Estimates, from a fitted model

Columns: ML-estimated low-frequency dielectric constant; ML-estimated Young's modulus [GPa]; ML-estimated formation enthalpy [eV/atom]; ML-estimated band gap energy [electron volts]
F, 2.82 9 -0.22 6.1
BePdO2 (Pm-3m, cubic), 10.0 220 -1.8 1.5
PbSn0.9Ti0.1O3, 82 140 -1.7 3.5
CaCu3Pb4O12, 30.3 150 -1.2 1.1
ZrPrBrO3, 15.6 110 -3.5 4.5
NaTi2InO6 (R3c, rhombohedral), 44.3 200 -2.8 3.5
AsVBi2O8, 34.5 100 -1.7 2.7
Ca3BNb3S12, 17.6 59 -1.4 1.9
K1.8Ag0.2MoO4 (Fd-3m, cubic), 7.0 36 -2.1 3.6
Zn2As2H4Se9 (P21/c, monoclinic), 9.0 26 -0.23 2.0
CuSiS3, 7.7 49 -0.63 2.5
SrSi10N14, 10.3 260 -1.3 4.3
Bi4As2O11, 34.7 100 -1.4 3.1
SnIr2C2S7, 10.3 34 -0.17 1.8
MnNb4S11, 18.4 78 -1.1 0.9
Pb2ErB2ClO6 (P21/m, monoclinic), 16.4 77 -2.4 3.8
Ca0.01Sr0.99O, 14.3 140 -3.1 5.8
ZrZn3I10, 7.2 18 -0.8 2.7
Rb2Ba2GaP3, 14.2 34 -0.8 1.2
Ba2CuC6N6S6 (R-3, rhombohedral), 6.4 23 -0.26 2.7
AlTiO3, 12.4 270 -3.3 1.5
Nb6Cu3Bi4S24, 33.9 61 -0.70 0.9
Fe2(SO3)3, 6.8 64 -1.5 3.5
S15Sc6Se3V5, 23.9 78 -1.5 0.55
CaTi2PbO6, 406 170 -3.0 3.4
YNb3Cu3RuO14, 29.2 180 -2.2 1.5
Cs0.25Rb0.75F, 6.9 32 -2.9 9.8
MgZrSb2O8, 14.6 250 -2.4 4.1
PrOF, 13.6 150 -4.2 5.6
CeTeTaO6, 25.6 110 -2.7 2.7
BaZrSe3 (barium zirconium selenide), 57 67 -1.9 1.1
Rb2EuGaGe4O12, 8.3 90 -2.3 3.5